Provenance: each value below was estimated by a machine-learned model emulating the named method, and none was calculated or measured. Some random noise has been added.

Entry for Be on a host lattice site at the junction of Ni3Si and Ge(111) (remark: an idealized interface): surrogate DFT (r2SCAN) segregation energy per atom (most stable interface position minus a position inside the semiconductor) = about -0.3 eV.
Within the surrogate DFT (r2SCAN) approximation, the segregation energy (minimum dopant energy over interface sites minus its energy within the semiconductor) for interstitial Zr at the boundary between Si(111) and a film of ZrIr3 (remark: an idealized interface) takes the value -2.54 eV.
The short answer is that the surrogate DFT (r2SCAN) interfacial segregation energy (energy at the preferred interface site, taking the semiconductor interior as zero) for the Cr interstitial at the junction of Mo (bcc) and SiGe(110) (remark: an idealized interface) is about -2.6 eV.
Within surrogate DFT (r2SCAN), the bulk-to-interface transfer energy (dopant energy at the best interface site minus that in the semiconductor) for interstitial Mn at the interface between YSb (rock salt) and Si(111) (remark: an idealized interface) comes to -1.7 eV.
Applied to the Be_Si substitutional defect in the interfacial region of Al2Hf2O7/Si(001) (remark: an idealized interface; a learned potential made the glass), surrogate DFT (r2SCAN) gives the segregation energy per dopant atom as about -1.66 eV.
The table lists the surrogate DFT (r2SCAN) best-site segregation energy for Hf2Cu (relaxed from COD 1524980) on SiGe(110) with Te occupying one Si site at the interface (remark: an idealized interface) as about -2.00 eV.
For a single Ge atom replacing Si in the interfacial region of Na (bcc)/Si(110) (remark: an idealized interface), the surrogate DFT (r2SCAN) energy of segregation (dopant at the optimal interface site minus dopant in the semiconductor) is -0.6 eV.
What does surrogate DFT (r2SCAN) give for the segregation energy (dopant energy at the best interface site minus that inside the semiconductor) of La5Si3 on Si(001) with O at an interstitial site at the interface (remark: an idealized interface)? -1.70 eV.
When ZrGe on Ge(110) with a single F interstitial at the interface (remark: an idealized interface) is treated with surrogate DFT (r2SCAN), the minimum segregation energy (interface minus semiconductor interior, at the most favourable site) is -1.7 eV.
Q: What is the surrogate DFT (r2SCAN) segregation energy (dopant energy at the best interface site minus that inside the semiconductor) for the In_Si substitutional defect where YH2 meets Si(001) (remark: an idealized interface)? A: -1.5 eV.
The entry for the Mo interstitial at the interface between ZrCu5 and Si(111) (remark: an idealized interface) records the surrogate DFT (r2SCAN) solute segregation energy (energy with the dopant at its preferred interface site less that with it in the semiconductor) as about -2.29 eV.
When O at an interstitial site at the interface of HfGe on SiGe(001) (remark: an idealized interface) is treated with surrogate DFT (r2SCAN), the solute segregation energy (energy with the dopant at its preferred interface site less that with it in the semiconductor) is -1.3 eV.
The surrogate DFT (r2SCAN) segregation energy (final minus initial energy as the dopant leaves the semiconductor interior for the best interface site) for a single S interstitial at the Ge(110) face beneath a layer of Mo (remark: an idealized interface) is -2.3 eV.
As for a single Fe interstitial at the interface of BeAu on Si(001) (remark: an idealized interface), the interfacial dopant segregation energy with surrogate DFT (r2SCAN) comes out at -1.53 eV.
Evaluating the solute segregation energy (energy with the dopant at its preferred interface site less that with it in the semiconductor) for interstitial Nb at an interface site in the Ni3Sn4/Si(001) stack (remark: an idealized interface) with surrogate DFT (r2SCAN) gives about -1.93 eV.
Surrogate DFT (r2SCAN) puts the interface segregation energy for a single W interstitial at the buried interface of Pt-covered Si(110) (remark: an idealized interface) at -1.4 eV.
System: interstitial Sc sitting between the Mo film and the Si(001) surface (remark: an idealized interface); functional: surrogate DFT (r2SCAN); interfacial segregation energy: about -2.1 eV.
